Estimates, from a fitted model

For each compound: ML-estimated bulk modulus B [gigapascals]; ML-estimated enthalpy of formation [eV per atom]; ML-estimated highest phonon frequency [cm-1]; ML-estimated thermal conductivity [W/(m K)]; ML-estimated Debye temperature θ_D [kelvins]
Au3P, 99, 0.02, 300, 23, 148
KGdO2, 80, -3.00, 449, 4.8, 375
Ni2GeS4, 88, -0.50, 404, 3.2, 354
Te4As2Pb, 39.6, -0.15, 178, 0.9, 176
CaCrO6Si, 102, -2.55, 996, 4.6, 525
BaCo4Sb12, 91, -0.25, 247, 3.0, 288
Sr0.009Ca0.001Zn0.96Cu0.03CO3, 124, -1.68, 1483, 3.5, 527
CaZrPdFe, 86, -0.32, 238, 10, 267
Y0.97Tb0.03Si1.67, 91, -0.71, 407, 12, 450
Pnma EuBiO3, 110, -2.43, 554, 2.6, 307
Mg2NiRh2S8Zn2, 84, -0.90, 397, 2.2, 320
Ca2O9Ta5, 206, -2.84, 699, 12, 443
monoclinic Zr0.88Ti0.12S3 (P2_1/m, no. 11), 45.5, -1.55, 548, 3.8, 302
Au5Ge3, 113, 0.01, 192, 19, 165
C2Sb, 47.7, 0.53, 1299, 31, 297
CaGe3Ru, 86, -0.46, 287, 8, 289
Sm3YS6, 79, -2.36, 335, 1.4, 296
AlAu, 124, -0.41, 295, 51, 252
cubic Lu2.15Hf0.1Cl1.85 (Pm-3m, no. 221), 54, -1.74, 246, 4.6, 212
CaFeSbF, 65, -1.77, 340, 2.5, 288
CrEu2O6, 114, -2.78, 823, 3.9, 358
Fe1.61Mn0.39SiO4, 139, -2.27, 972, 2.6, 514
triclinic H2O7P2Rb2 (P-1, no. 2), 25.6, -2.21, 2113, 1.1, 284
AsMnNi, 99, -0.36, 276, 7.7, 295
CaIn2Te4, 24.8, -0.78, 201, 0.75, 159
Ni3Ge4SeO6, 78, -1.22, 700, 6.8, 340
Sm(GeOs)2, 151, -0.48, 287, 14, 272
Cd0.43Hg0.57Se, 52, -0.43, 190, 1.1, 160
europium oxyfluoride (EuOF), 132, -3.81, 453, 4.6, 358
CoH, 196, 0.01, 918, 37, 612
N8Zr7, 213, -1.88, 517, 51, 564
BaSi7P10, 56, -0.40, 563, 3.6, 421